Machine-learning estimates, not calculations

compound	symmetry	case	method	result
baddeleyite-type hafnium(IV) oxide	-	phosphorus replacing oxygen complexed with tantalum replacing hafnium	ML-estimated HSE06	complex binding energy (Fermi level at the host's own trapped hole's level, positive means attraction) -1.36 eV
monoclinic ZrO2	P21/c	Zn on Zr's site next to interstitial Cr	ML-HSE06	complex binding energy (Zn_Zr⁺¹ + Cr_i⁺³ ⇌ (Zn_Zr–Cr_i)⁺⁴, positive means attraction) 0.59 eV
2H-aluminium nitride	-	arsenic replacing nitrogen complexed with indium replacing aluminum	ML-predicted HSE06	complex binding energy (As_N⁺² + In_Al⁰ ⇌ (As_N–In_Al)⁺², positive means attraction) 0.23 eV
θ-aluminum(III) oxide	C2/m, #12	calcium replacing aluminum complexed with molybdenum replacing aluminum	ML-predicted HSE06	complex binding energy (n-type limit, EF = Ec, positive means attraction) -0.31 eV